Estimated by a model fitted to DFT

{"compound": "ZrAl3 (001) (I4/mmm) deposited on SrSnO3 (001) (Pnma)", "method": "estimated r2SCAN+rVV10", "remark": "this method failed a lab check: work of separation", "work of separation (WoS) [J/m2]": 2.82}
{"compound": "P63/mmc Zr(0001) on P21/c La2Si2O7(011)", "method": "estimated r2SCAN+rVV10", "remark": "this method failed a lab check: work of separation", "work of separation (WoS) [J/m2]": 1.33}
{"compound": "NiTe2 (0001) (P-3m1) deposited on Ti3Al (0001) (P63/mmc)", "method": "estimated r2SCAN+rVV10", "work of separation (WoS) [J/m2]": 2.19}
{"compound": "HfSi (210) (Pnma) deposited on Gd3NbO7 (010) (Cmcm)", "method": "estimated r2SCAN+rVV10", "remark": "this method failed a lab check: work of separation", "work of separation (WoS) [J/m2]": 1.06}
{"compound": "P-6m2 TaN(10-10) on Pm-3m TiRe(110)", "method": "estimated r2SCAN+rVV10", "work of separation (WoS) [J/m2]": 3.78}
{"compound": "TbMg (110) (Pm-3m) deposited on Fe3Si (110) (Fm-3m)", "method": "estimated r2SCAN+rVV10", "work of separation (WoS) [J/m2]": 2.71}
{"compound": "P-3m1 Ti2O(0001) on P63/mmc MoSe2(0001)", "method": "estimated r2SCAN+rVV10", "remark": "this method failed a lab check: work of separation", "work of separation (WoS) [J/m2]": 1.92}
{"compound": "Pm-3m HfIr3(100) on Fm-3m Al(100)", "method": "estimated r2SCAN+rVV10", "work of separation (WoS) [J/m2]": 6.87}
{"compound": "Im-3m W(111) on F-43m ZnSe(110)", "method": "estimated r2SCAN+rVV10", "remark": "this method failed a lab check: work of separation", "work of separation (WoS) [J/m2]": 2.1}
{"compound": "Zr3AlN (010) (Cmcm) deposited on CsHgF3 (110) (Pm-3m)", "method": "estimated r2SCAN+rVV10", "remark": "this method failed a lab check: work of separation", "work of separation (WoS) [J/m2]": 3.73}
{"compound": "Xe (111) (Fm-3m) deposited on Al5C3N (0001) (P63/mmc)", "method": "estimated r2SCAN+rVV10", "work of separation (WoS) [J/m2]": 0.22}
{"compound": "RuAl2 (001) (Fddd) deposited on RbLuS2 (0001) (R-3m)", "method": "estimated r2SCAN+rVV10", "work of separation (WoS) [J/m2]": 0.36}
{"compound": "Al (110) (Fm-3m) deposited on Ta3AlC2 (0001) (P63/mmc)", "method": "estimated r2SCAN+rVV10", "work of separation (WoS) [J/m2]": 3.63}
{"compound": "ScRh3 (100) (Pm-3m) deposited on Co (100) (Fm-3m)", "method": "estimated r2SCAN+rVV10", "work of separation (WoS) [J/m2]": 4.45}
{"compound": "CsPbF3 (100) (Pm-3m) deposited on Si (111) (Fd-3m)", "method": "estimated r2SCAN+rVV10", "work of separation (WoS) [J/m2]": 1.15}
{"compound": "ZnWO4 (010) (wolframite type)–Pd (001) interface", "method": "estimated r2SCAN+rVV10", "remark": "this method failed a lab check: a work of adhesion's change between two substrates", "interfacial cleavage energy [J/m2]": 0.96}
{"compound": "Ir (111) (Fm-3m) deposited on WSe2 (0001) (P63/mmc)", "method": "estimated r2SCAN+rVV10", "remark": "this method failed a lab check: work of separation", "work of separation (WoS) [J/m2]": 1.02}
{"compound": "LaH2 (110) (Fm-3m) deposited on LiPb (11-20) (R-3m)", "method": "estimated r2SCAN+rVV10", "work of separation (WoS) [J/m2]": 1.03}
{"compound": "I41/amd Sn(101) on I41/a BaMoO4(101)", "method": "estimated r2SCAN+rVV10", "remark": "this method failed a lab check: work of separation", "work of separation (WoS) [J/m2]": 0.35}
{"compound": "TaAs2 (20-1) (C2/m) deposited on Sc2C (0001) (P-3m1)", "method": "estimated r2SCAN+rVV10", "work of separation (WoS) [J/m2]": 3.42}
{"compound": "P63/mmc V2GaC(0001) on P-31m Ta2N(10-10)", "method": "estimated r2SCAN+rVV10", "work of separation (WoS) [J/m2]": 4.43}
{"compound": "I4/m Zr5Te4(110) on Pm-3m HfIr3(100)", "method": "estimated r2SCAN+rVV10", "work of separation (WoS) [J/m2]": 2.84}
{"compound": "SrZn2As2 (0001) (P-3m1) deposited on SiO2 (110) (I-42d)", "method": "estimated r2SCAN+rVV10", "work of separation (WoS) [J/m2]": 1.05}
{"compound": "W (100) (Im-3m) deposited on B6As (01-12) (R-3m)", "method": "estimated r2SCAN+rVV10", "remark": "this method failed a lab check: work of separation", "work of separation (WoS) [J/m2]": 4}